According to ML-r2SCAN+U, BiScO4 (I41/a) has an enthalpy of formation of -2.14 eV per atom.
According to ML-hybrid DFT (HSE06), an Al substitutional on Zn in Zn2SnSiAs4 (I-4) (remark: further charges may be stable) has an E(0/+) - E_VBM of 1.37 eV.
According to ML-DFT (PBEsol), Sc5MnN5 (C2/m) has a ρ(300 K) of 45.7 μΩ cm.
At the ML-DFT (r2SCAN) level, Ba3Sc2WO9 (P-3m1) shows a low-frequency dielectric constant of 34.0.
According to ML-DFT (r2SCAN), YMgIn2 (I-42m) has a free-carrier plasma frequency of 4.17 eV.
At the ML-DFT (r2SCAN) level, Zr4Al3Ni4RhC12 (F-43m) shows a shear modulus G of 121 GPa.
According to ML-r2SCAN+rVV10, a Te(10-10) [P3121]/InGaP2(112) [P-4m2] [zincblende (110)] stack (remark: this method failed a lab check) has a separation work of 0.51 J m-2.
At the ML-HSE06+SOC level, the interface of AlGaSb (37.5% Al) with Hg0.5625Zn0.4375S0.6875Se0.3125, pseudomorphic on In0.125Ga0.875Sb(001) (remark: this method failed a lab check) shows a VBM of Al0.375Ga0.625Sb relative to Hg0.5625Zn0.4375S0.6875Se0.3125 of 0.82 eV.
According to ML-DFT (r2SCAN), a V3In gate on a-ZrO2 (remark: a learned potential made the glass; this method failed a lab check) has an EWF of 3.99 eV.
According to ML-G0W0 from HSE06 with spin-orbit coupling, Cr3As2H5S10 (P1) has an estimated band-gap energy of 2.47 eV.
According to ML-DFT (r2SCAN), the (301) surface of La2TeO2 (Pnma) has a specific surface energy of 0.68 J m-2.
According to ML-DFT (r2SCAN), HfNi2Sc (P4/mmm) has a free-carrier plasma frequency of 5.51 eV.
At the ML model of a dielectric-dependent hybrid+SOC level, the interface of β-(Al0.375Ga0.625)2O3 with β-(Al0.625Ga0.375)2O3, pseudomorphic on β-AlGaO3(−201) (remark: this method failed a lab check) shows a CBM of β-Al1.25Ga0.75O3 relative to β-Al0.75Ga1.25O3 of 0.48 eV.
At the ML-hybrid DFT (HSE06) level, Sr2TeSe (R-3m) shows an electronic contribution to the dielectric constant of 5.01.
According to ML-DFT (r2SCAN), K2Ni2Co3AlO12 (P4/mmm) has a shear modulus G of 47.7 GPa.
According to ML-r2SCAN+U, SmBiAl2Mo2O12 (P21) has a shear modulus G of 89 GPa.
At the ML-DFT (r2SCAN) level, ZnGa2S4 (Pmn21) (remark: without LO-TO splitting) shows a highest Γ-point phonon frequency of 394 cm-1.
At the ML-HSE06+SOC level, the interface of SiGe (78.125% Ge) with InAlP (31.25% In), pseudomorphic on Ge(110) (remark: this method failed a lab check) shows a CBM of In0.3125Al0.6875P relative to Si0.21875Ge0.78125 of 0.05 eV.
According to ML-DFT (r2SCAN), Tc-doped Al at 750 K has a free energy of solute segregation to grain boundaries of -0.27 eV.
At the ML-r2SCAN+rVV10 level, BaAuSbSe3 (P21/m) (remark: without LO-TO splitting) shows a highest Γ-point phonon frequency of 177 cm-1.
According to ML-DFT (r2SCAN), the (11-1) surface of PbCdO2 (C2/m) has an E_vac − E_VBM of 4.84 eV.
At the ML-r2SCAN+rVV10 level, SrScBi2 (R-3m) shows an enthalpy of formation of -0.85 eV per atom.
At the ML-DFT (r2SCAN) level, Sr7LaAs16Os16 (Imm2) shows a shear modulus G of 48.6 GPa.
At the ML-r2SCAN+rVV10 level, CaLaAuTe3 (P21/m) (at 300 K) shows a phonon thermal conductivity of the isotopically pure crystal of 0.90 W/m·K.